Values estimated by a neural network (not simulated directly)

When RhMnSi (space group P6̄2m) is calculated with ML-r²SCAN, quasi-harmonic to first order, the mean linear thermal expansion at 300 K by r2SCAN is 10.5 10⁻⁶/K.

We ran ML-r²SCAN+rVV10 with HSE06 band edges on cubic YSe (100) on top of tetragonal AgLaOS (102) (remark: this method failed a lab check) and found that its electron barrier is 0.03 eV.

When PdSr₂F₆ (space group Cmce) is calculated with ML-DFT-r2SCAN, the electron effective mass is 32 electron masses.

We ran ML-DD-RSH-CAM with spin-orbit coupling on Np₂Pa₂S₇ (space group Cm) and found that its predicted band gap is 0.50 eV.

We ran ML-r²SCAN+U+rVV10 on PH₄VBr₃ (space group P6₃) and found that its electron effective mass is 6.8 electron masses.

We ran ML-DFT-HSE06 on ZrAuRbTe₃ (space group P2₁/m) and found that its predicted band gap is 0.45 eV.

When Hg₄Mg₂Ge₃ (space group P3̄m1) is calculated with ML-r²SCAN+rVV10, the shear modulus is 9.7 GPa.

We ran ML-DFT-HSE06 on Ga₅Sb₃ (space group P6₃mc) and found that its formation energy is -0.04 eV per atom.

We ran an ML model of a dielectric-dependent hybrid with spin–orbit coupling on the KTaO₃–SrHf₀.₅Sn₀.₅O₃ heterointerface grown on LaScO₃(001) (remark: this method failed a lab check) and found that its electron barrier from the first layer into the second is 2.62 eV.

We ran ML-DFT-r2SCAN on Sn₆IrCa₂ (space group Amm2) and found that its plasma frequency is 4.20 eV.

When barium pyroborate (Ba₂B₂O₅) (space group P2₁/c) (300 K) is calculated with ML-DFT-r2SCAN, the isotopically pure lattice thermal conductivity is 1.41 W/(m K).

We ran ML-DFT-r2SCAN on Se and Y on each other's sites in YLaSeS (space group R3m) (charge: 0) and found that its energy to exchange two nearby atoms is 7.97 eV.

When amorphous Fe61P25Hf14 is calculated with ML-DFT-r2SCAN (remark: a learned potential made the glass), the density is 8.49 g/cm³.

When amorphous SiInAlO$_x$ (Si:In:Al = 85:9:6) is calculated with ML-DFT-r2SCAN (remark: a learned potential made the glass), the static dielectric constant is 4.61.

We ran ML-DFT-r2SCAN on AuRuIn₂HfLa₈ (space group Pmma) and found that its plasma frequency is 1.92 eV.

When a neutral Te vacancy in Mg2ZnTe3 (space group Fdd2) (Te-rich) is calculated with ML-DFT-r2SCAN, the formation energy is 3.57 eV.